| crystal | space group | theory | E_f [eV per atom] |
|---|---|---|---|
| Sr₂Nb₈Si₂Ge | R-3m, No. 166 | ML-r²SCAN | -0.26 |
| CsCdAsS₃ | P2₁/c, No. 14 | ML-r2SCAN+rVV10 | -0.81 |
| cesium rhodium oxide (CsRhO₂) | P2₁2₁2₁, No. 19 | ML-HSE06 | -1.08 |
| Ga₃Ag₃B₃IO₁₀ | Pnma, No. 62 | ML-r²SCAN | -1.76 |
| zinc nickel aluminum sulfide (ZnNiAlS₄) | Imma, No. 74 | ML-r²SCAN | -0.84 |
| Cs₄V₂O₃Se₄ | Pnma, No. 62 | ML-r2SCAN+rVV10 | -1.81 |
| Rb₃NaSc₃AlGe₄O₁₆ | P31c, No. 159 | ML-r²SCAN | -2.58 |
| Th12Zr18Zn5In5 | Pmn21 | ML-r²SCAN | -0.18 |
| SmMoO₄Cl | C2/m, No. 12 | ML-r2SCAN+rVV10 | -2.76 |
| Rb8SiTe3F6 | Pm-3m | ML-HSE06 | -2.18 |
| Ba4Nd3S | Cmmm | ML-r²SCAN | -0.52 |
| NiSbF | Pmn2₁, No. 31 | ML-r2SCAN+U | -0.92 |
| alpha-SrCr₂O₄ | - | ML-r2SCAN+U | -2.69 |
| La₂CaGeTe₆ | P4/nmm, No. 129 | ML-r2SCAN+rVV10 | -1.29 |
| tantalum nickel vanadium nitride (Ta₂NiVN₄) | C2, No. 5 | ML-r²SCAN | -1.01 |
| ruthenium nitride (RuN₅) | P-62m, No. 189 | ML-r²SCAN | 0.26 |
| Pb2Sb2S5 | P-3m1 | ML-r2SCAN+rVV10 | -0.42 |
| intermetallic TiCoRuSn | F-43m, No. 216 | ML-r²SCAN | -0.44 |
| intermetallic Tm₂La₂In | P6₄22, No. 181 | ML-r²SCAN | -0.28 |
| Y₂₁HfTh₃Ti₇N₃₂ | P4/nmm, No. 129 | ML-r²SCAN | -1.89 |
| SiNi₂Ge₃Pt₆S₄ | Pmc2₁, No. 26 | ML-r²SCAN | -0.54 |
| Ni₄SnGeB₂ | P-6m2, No. 187 | ML-r²SCAN | -0.18 |
| NaCaO(OH) | P2₁, No. 4 | ML-r2SCAN+rVV10 | -2.11 |
| barium yttrium bromide (Ba₂YBr₇) | P2₁/c, No. 14 | ML-r2SCAN+rVV10 | -2.41 |
| intermetallic TiCr₅Ga₂ | P-4m2, No. 115 | ML-PBEsol | -0.06 |
| calcium iridium phosphide (Ca₂IrP) | P4/mmm, No. 123 | ML-r²SCAN | -0.78 |
| Sc₂Zn₄GeSi₃ | P-4m2, No. 115 | ML-r²SCAN | -0.26 |
| Yb₄(SiP₂)₂P | C2/m, No. 12 | ML-r2SCAN+rVV10 | -1.12 |
| Ti₅ZnB₃C₂ | P-62m, No. 189 | ML-PBEsol | -0.80 |
| zinc germanide (Zn₅Ge) | Cmmm, No. 65 | ML-r²SCAN | 0.14 |
| intermetallic Ti₂Al₉Ga₃ | Cmcm, No. 63 | ML-LDA | -0.23 |
| V3Cr4MoN9 | P-3m1 | ML-r²SCAN | -0.92 |